Neither calculated nor measured, every value below is a machine-learned model's estimate of what the named method would find. Some random noise has been added.

At the ML-DFT-HSE06 level, the association energy (neutral defects, > 0 is attractive) for Pd on Sn's site next to interstitial W in alpha-SnO (P4/nmm) is about 1.5 eV.
The ML-DFT-HSE06 result for the binding energy of the complex (energy cost of separating the pair) for neutral defects of Ba on Al's site next to interstitial Zr in rhombohedral LaAlO3 (R-3c) is 5.0 eV.
The predicted binding energy (neutral pair relative to its separate neutral parts, positive if bound) for the 1NN complex of an adsorbed Ni atom with substitutional N on the S site in 1L WS2, using ML-DFT-HSE06, is 2.38 eV.
We report the ML-DFT-HSE06 binding energy (positive if they attract) (between neutral defects) for C on Ga's site next to N on O's site in β-Ga2O3 (C2/m) as 2.6 eV.
Q: What is the ML-DFT-HSE06 binding energy (neutral defects, energy released on pairing) for Bi on the Zn site paired with the B interstitial (Bi(Zn)–B(i)) in ZnSe? A: 2.1 eV.
For a hydrogen–arsenic defect pair (H<sub>i</sub>–As<sub>O</sub>) in bixbyite indium sesquioxide, ML-DFT-HSE06 gives the binding energy (neutral pair from neutral constituents, > 0 is attractive) as about 0.50 eV.
The short answer is that the ML-DFT-HSE06 binding energy E$_{b}$ for neutral defects (> 0 is attractive) for the Br-W pair (Br$_\text{O}$–W$_\text{Be}$) in wurtzite beryllium oxide is 0.4 eV.
The ML-DFT-HSE06 prediction for the complex binding energy for neutral pair from neutral constituents (energy cost of separating the pair) of the vacancy–In complex (Vac_{S}–In_{Mo}) in 2H-molybdenum disulfide (P6₃/mmc) is 2.01 eV.
For Cu_Sn-C_O in tetragonal tin(II) oxide, we find the ML-DFT-HSE06 binding energy (positive if they attract) (between neutral defects) to be 0.8 eV.
The ML-DFT-HSE06 functional places the binding energy (positive = bound) for neutral defects for a nearest-neighbor Si_O–As_O pair in cubic Sc2O3 at 2.1 eV.
For the binding energy (positive if they attract) (between neutral defects) for Ru on Y's site next to interstitial Nb in cubic Y2O3 (Ia-3), the ML-DFT-HSE06 value is 4.6 eV.
Our ML-DFT-HSE06 estimate of the Eb (neutral pair from neutral constituents, energy cost of separating the pair) for the (Be_Zr–Si_O) defect complex in baddeleyite (zirconium(IV) oxide) is about 4.19 eV.
